monoclinic MgHBO2 in #5 by ML-HSE06 → clamped-ion dielectric permittivity ε(∞) 2.45
monolayer antimonene on Sn(100) by ML-r²SCAN+rVV10 with HSE06 band edges (remark: this method failed a lab check) → Ec − EF at the interface 0.74 eV
CuZn(110) bonded to LaAlO3(10−14) by ML-r²SCAN+rVV10 (remark: this method failed a lab check) → interfacial work of separation 0.96 J/m2
hexagonal Ag in #194, dilute Bi solute by ML-r²SCAN → solution energy relative to the elemental solute 0.52 eV
tetragonal BaLa2ZnO5 in #140, nitrogen atom occupying an oxygen lattice site (NO) by ML-DD-RSH-CAM (remark: further charges may be stable) → acceptor ionization energy (0/−) 2.65 eV
Zr(0001)/PbS(100) interface by ML-r²SCAN+rVV10 with HSE06 band edges (remark: this method failed a lab check) → Ec − EF at the interface 0.15 eV
S2Se in R3m by ML-r²SCAN and r²SCAN+rVV10 → εs 12.6
orthorhombic Y2TeSi2 in #71 by ML-r²SCAN (remark: without LO-TO splitting) → highest Γ-point phonon frequency 381 1/cm
Pt(100)/NaMgF3(101) interface by ML-r²SCAN+rVV10 with HSE06 band edges (remark: this method failed a lab check) → Ec − EF at the interface 4.57 eV
CuAu(101) bonded to YPO4(100) by ML-r²SCAN+rVV10 with HSE06 band edges → Ec − EF at the interface 3.91 eV
amorphous 44.8SiO2–40.2HfO2–14.9Y2O3 (mol%) by ML-r²SCAN (remark: a learned potential made the glass) → zero-frequency dielectric constant 11.9
Zr5Si3(10-10)/Si2N2O(100) interface by ML-r²SCAN+rVV10 with HSE06 band edges (remark: this method failed a lab check) → Ec − EF at the interface 3.44 eV
TaFe5In in P4/mmm by ML-r²SCAN → incompressibility 140 GPa
La5Si3 on AlGaN2(000-1) by ML-r²SCAN → specific interface energy γi 0.39 J/m2
monoclinic Ca2Ta6Ge3O20 in #7 by ML-HSE06 → clamped-ion dielectric permittivity ε(∞) 4.61
hexagonal Li4Ga3AlGe4 in #186 by ML-r²SCAN → incompressibility 58 GPa